Approximate values from a learned model for materials that may not exist (not calculations):

1. BaB4O7 (barium tetraborate) in No. 31, C incorporated on the B sublattice (C_B), defect formation energy minimized over growth conditions: ML-r2SCAN with HSE06 band edges (remark: further charges may be stable) formation energy with Fermi level at valence band top (charge +1) -1.73 eV
2. HfCoSb in F-43m, Sb on Hf's site, in the growth that favours it most: ML-r2SCAN+rVV10 with HSE06 band edges (remark: further charges may be stable) formation energy with Fermi level at valence band top (charge +1) -0.20 eV
3. AlCa2GeP in No. 11, Sm incorporated on the Ca sublattice (Sm_Ca), defect formation energy minimized over growth conditions: ML-r2SCAN+rVV10 with HSE06 band edges (remark: further charges may be stable) formation energy with Fermi level at valence band top (charge +1) 0.19 eV
4. SSeSi in No. 12, As incorporated on the Si sublattice (As_Si), defect formation energy minimized over growth conditions: ML-r2SCAN+rVV10 with HSE06 band edges (remark: further charges may be stable) formation energy with Fermi level at valence band top (charge +1) 0.09 eV
5. cation-ordered rock-salt lithium orthoniobate, N incorporated on the O sublattice (N_O), defect formation energy minimized over growth conditions: ML-r2SCAN with HSE06 band edges (remark: further charges may be stable) formation energy with Fermi level at valence band top (charge +1) 0.80 eV
6. CuAlS2 (copper aluminum disulfide) in No. 122, H interstitial (H_i), defect formation energy minimized over growth conditions: ML-r2SCAN with HSE06 band edges (remark: further charges may be stable) formation energy with Fermi level at valence band top (charge +1) 0.74 eV
7. TiS2 (titanium disulfide) in No. 14, Si incorporated on the Ti sublattice (Si_Ti), defect formation energy minimized over growth conditions: ML-r2SCAN+rVV10 with HSE06 band edges (remark: further charges may be stable) formation energy with Fermi level at valence band top (charge +1) 1.20 eV
8. S3TaTl in No. 62, Pb incorporated on the Tl sublattice (Pb_Tl), defect formation energy minimized over growth conditions: ML-r2SCAN with HSE06 band edges (remark: further charges may be stable) formation energy with Fermi level at valence band top (charge +1) -0.75 eV
9. Sr2SiS4 in P21/m, interstitial Si, in the growth that favours it most: ML-r2SCAN+rVV10 with HSE06 band edges (remark: further charges may be stable) formation energy with Fermi level at valence band top (charge +1) 1.56 eV
10. LaOF (lanthanum oxyfluoride) in No. 166, O self-interstitial (O_i), defect formation energy minimized over growth conditions: ML-r2SCAN with HSE06 band edges (remark: further charges may be stable) formation energy with Fermi level at valence band top (charge +1) 1.05 eV
11. ordered Cd0.5Zn0.5Te in No. 115, Pm incorporated on the Zn sublattice (Pm_Zn), defect formation energy minimized over growth conditions: ML-r2SCAN+rVV10 with HSE06 band edges (remark: further charges may be stable) formation energy with Fermi level at valence band top (charge +1) 0.48 eV
12. LiAl2PS2 in Cmc21, As on S's site, in the growth that favours it most: ML-r2SCAN+rVV10 with HSE06 band edges (remark: further charges may be stable) formation energy with Fermi level at valence band top (charge +1) 0.61 eV